Machine-learning estimates, not calculations

When P63/mmc AlTi4N3(0001) on P63/mmc Mo2GaC(0001) is calculated with ML-predicted r2SCAN+rVV10, the work of separation W$_{sep}$ is 6.2 J m-2.
When the YGe$_3$(010)/Mo$_2$B(001) interface is calculated with ML-predicted r2SCAN+rVV10, the work of separation W$_{sep}$ is 4.61 J m-2.
We ran ML-predicted r2SCAN+rVV10 on the Cu(111)/NdHg(110) interface and found that its work of separation W$_{sep}$ is 2.36 J m-2.
We ran ML-predicted r2SCAN+rVV10 on a film of Re(0001) on zircon-type HfSiO$_4$(100) (remark: this method failed a lab check: a work of adhesion's change between two substrates) and found that its work of separation W$_{sep}$ is 0.95 J m-2.
We ran ML-predicted r2SCAN+rVV10 on the trigonal Si$_3$N$_4$(10-10)/AlAs(110) interface and found that its work of separation W$_{sep}$ is 2.04 J m-2.
When P4/mmm NbIr(101) on P-31m BaSb2O6(11-20) is calculated with ML-predicted r2SCAN+rVV10 (remark: this method failed a lab check: work of separation), the work of separation W$_{sep}$ is 2.81 J m-2.
We ran ML-predicted r2SCAN+rVV10 on the VB(001)/NdGa$_2$(10-11) interface and found that its work of separation W$_{sep}$ is 3.55 J m-2.
We ran ML-predicted r2SCAN+rVV10 on the NaMgF$_3$(001)/HfSe$_3$(001) interface and found that its work of separation W$_{sep}$ is 0.26 J m-2.
When the Ca$_2$Si(011)/Bi$_2$Sn$_2$O$_7$(110) interface is calculated with ML-predicted r2SCAN+rVV10, the work of separation W$_{sep}$ is 1.87 J m-2.
We ran ML-predicted r2SCAN+rVV10 on the Pd$_2$Si(0001)/PtIn$_2$(111) interface and found that its work of separation W$_{sep}$ is 2.02 J m-2.
We ran ML-predicted r2SCAN+rVV10 on the HfTe$_3$(001)/Cu(110) interface and found that its work of separation W$_{sep}$ is 1.34 J m-2.
We ran ML-predicted r2SCAN+rVV10 on the HfB$_2$(0001)/Er$_2$O$_2$Se(0001) interface (remark: this method failed a lab check: work of separation) and found that its work of separation W$_{sep}$ is 2.52 J m-2.
We ran ML-predicted r2SCAN+rVV10 on a film of Sb(0001) on molybdenum disilicide-type MoSi$_2$(110) (remark: this method has passed no lab check, and failed one on pairs that react) and found that its work of separation W$_{sep}$ is 1.29 J m-2.
We ran ML-predicted r2SCAN+rVV10 on the Ta(111)/MoSi$_2$(001) interface and found that its work of separation W$_{sep}$ is 4.64 J m-2.
When the TiSi$_2$(010) (Fddd)/La$_4$Ti$_3$O$_{12}$(0001) interface is calculated with ML-predicted r2SCAN+rVV10 (remark: this method failed a lab check: work of separation), the work of separation W$_{sep}$ is 1.09 J m-2.
When a film of Rh(001) on rock salt-type CaO(001) is calculated with ML-predicted r2SCAN+rVV10 (remark: this method failed a lab check: a work of adhesion's change between two substrates), the work of separation W$_{sep}$ is 1.22 J m-2.
When the NiMnSb(110)/Cr$_3$C$_2$(100) interface is calculated with ML-predicted r2SCAN+rVV10, the work of separation W$_{sep}$ is 3.4 J m-2.
When the LaNi$_2$(110)/KI(100) interface is calculated with ML-predicted r2SCAN+rVV10 (remark: this method failed a lab check: work of separation), the work of separation W$_{sep}$ is 0.51 J m-2.
When a film of Cu$_3$Au(111) on B-type pentoxide-type Nb$_2$O$_5$(100) is calculated with ML-predicted r2SCAN+rVV10 (remark: this method failed a lab check: a work of adhesion's change between two substrates), the work of separation W$_{sep}$ is 1.2 J m-2.
When the Pd$_3$B(010)/RuAl(111) interface is calculated with ML-predicted r2SCAN+rVV10, the work of separation W$_{sep}$ is 3.93 J m-2.
When the RuO$_2$(110)/SrH$_2$(001) interface is calculated with ML-predicted r2SCAN+rVV10 (remark: this method failed a lab check: work of separation), the work of separation W$_{sep}$ is 2.02 J m-2.
We ran ML-predicted r2SCAN+rVV10 on the Cu$_2$SnTe$_3$(101)/Bi$_3$Se$_4$(0001) interface and found that its work of separation W$_{sep}$ is 0.46 J m-2.
We ran ML-predicted r2SCAN+rVV10 on Cmc21 MoP2(010) on P4/mmm NbIr(100) and found that its work of separation W$_{sep}$ is 3.27 J m-2.
When R-3m Ba3V2O8(01-12) on P21/c Ca3WO6(10-1) is calculated with ML-predicted r2SCAN+rVV10, the work of separation W$_{sep}$ is 1.29 J m-2.